In place of calculations or measurements, all entries below give a machine-learned model's estimate of what the named method would yield. Some random noise has been added.

With ML-predicted r²SCAN+rVV10, the separation energy per unit area (after relaxation, impurity kept on the side that minimizes the energy) for the Ta(110)/Pd₂Si(101̄1) junction incorporating an amount of sulfur equivalent to 1/4 ML (remark: this method has passed no lab check, and failed one on pairs that react) is 2.01 J/m².
Based on ML-predicted r2SCAN, the work of separation (relaxed, with the impurity staying on whichever surface gives the lower energy) for Sr(001) on Ti-terminated Ti₅Si₃(0001) with 9.1 sulfur atoms per square nanometre trapped beneath the film (remark: not checked against measurements) is estimated at 0.72 J/m².
We consider the Au(111)/MoB(112) interface after the addition of a sheet density of 8.7e14 carbon atoms per cm² (remark: this method has passed no lab check, and failed one on pairs that react), for which the ML-predicted r²SCAN+rVV10 relaxed work of separation is 1.5 J/m².
We report the ML-predicted r²SCAN+rVV10 relaxed separation work (lower of the values for leaving the impurity on the film or on the substrate) for an interface holding 6.7e14 atoms/cm² of hydrogen between Cu(001) and YOF(0001) (remark: this method failed a lab check: a work of adhesion's change between two substrates) as 0.5 J/m².
With exchange and correlation described by ML-predicted r2SCAN, the relaxed work of separation (impurity left on the energetically preferred surface) for HfSi₂(101) covered first with hydrogen at a dose of 1.3e15 cm^-2 and then with Al(111) (remark: not checked against measurements) is 0.73 J/m².
The ML-predicted r2SCAN value of the impurity-modified work of separation for the Sb(0001)/NaCl(001) boundary decorated with chlorine impurities at 1.1e15 cm⁻² (remark: not checked against measurements) is about 0.0 J/m².
Method: ML-predicted r²SCAN+rVV10; property: relaxed work of adhesion; structure: an overlayer of Mg(0001) on LiF(110) with 1.2e15 silicon atoms per square centimetre at the buried interface (remark: this method failed a lab check: a work of adhesion's change between two substrates); value: about 0.5 J/m².
Question: For the Al(001)/HfSi₂(111) interface after the addition of 2.6 titanium atoms per square nanometre (remark: not checked against measurements), what is the work of separation after relaxation in ML-predicted r2SCAN? Answer: about 2.2 J/m².
Turning to an interface holding 2/3 ML of boron between Pt(111) and Li₂O(111) (remark: this method failed a lab check: a work of adhesion's change between two substrates), the ML-predicted r²SCAN+rVV10 relaxed interfacial work of separation amounts to 1.9 J/m².
